Learned estimates of DFT results for known or invented materials.

| Compound | Symmetry | Theory | Result |
|---|---|---|---|
| orthorhombic Sc₃O₄F | No. 63 | ML-r2SCAN meta-GGA | effective mass of holes 2.07 m0 |
| Rb4SrU4Tl3Cl24 | P-1 | ML-r²SCAN+rVV10 | effective mass of holes 22.2 m0 |
| monoclinic C₁₀H₈Br₂CdI₂N₂ | No. 14 | ML-r²SCAN+rVV10 | effective mass of holes 3.09 m0 |
| monoclinic LiAl₈SiNO₁₃ | No. 12 | ML-r²SCAN, averaged at 300 K, over all directions | average hole effective mass 4.4 m0 |
| triclinic C₄H₁₀CaN₂O₅ | No. 2 | ML-r²SCAN+rVV10 | effective mass of holes 7.2 m0 |
| cubic Cs₂TlSb | No. 225 | ML-r²SCAN+rVV10 | effective mass of holes 0.77 m0 |
| rhombohedral NaYS₂ | No. 166 | ML-r²SCAN+rVV10 | effective mass of holes 1.04 m0 |
| trigonal K₃Mg₂CdCl₉ | No. 164 | ML-r²SCAN+rVV10 | effective mass of holes 1.89 m0 |
| tetragonal CsK₂UF₈ | No. 139 | ML-r²SCAN+U | effective mass of holes 41 m0 |
| triclinic HoSc₂AgW₃O₁₄ | No. 2 | ML-r2SCAN meta-GGA | effective mass of holes 6.6 m0 |
| orthorhombic Cu₃O₂(AsO₄) | No. 36 | ML-r2SCAN meta-GGA | effective mass of holes 6.9 m0 |
| monoclinic Cs₂Y₆Zr₃Sn₂Te₁₉ | No. 4 | ML-r²SCAN+rVV10 | effective mass of holes 1.61 m0 |
| K2MgH4 | I4/mmm | ML-r²SCAN+rVV10 | effective mass of holes 1.41 m0 |
| orthorhombic Al₄PbS₇ | No. 31 | ML-r2SCAN meta-GGA | effective mass of holes 3.12 m0 |
| triclinic Na₃Fe₃SiS₈ | No. 2 | ML-r2SCAN meta-GGA | effective mass of holes 4.7 m0 |
| C15H11BrB2O | P-1 | ML-r²SCAN+rVV10 | effective mass of holes 7.7 m0 |
| orthorhombic C₂H₃N₃O₅RuZn₂ | No. 62 | ML-r²SCAN+rVV10 | effective mass of holes 7.2 m0 |
| rhombohedral CsKSn₂O₃ | No. 146 | ML-r2SCAN meta-GGA | effective mass of holes 0.42 m0 |
| K3ScNp2Te6 | C2/m | ML-r²SCAN+rVV10 | effective mass of holes 1.03 m0 |
| SrAgBiS3 | P21/m | ML-r²SCAN+rVV10 | effective mass of holes 1.40 m0 |
| Ag3TaF8 | C222 | ML-r²SCAN+rVV10 | effective mass of holes 5.3 m0 |
| SrMgS2 | Imm2 | ML-r²SCAN+rVV10 | effective mass of holes 0.90 m0 |
| monoclinic K₂LaAcSe₄ | No. 10 | ML-r²SCAN+rVV10 | effective mass of holes 1.31 m0 |
| Rb2PbUS4 | P2/m | ML-r²SCAN+rVV10 | effective mass of holes 2.60 m0 |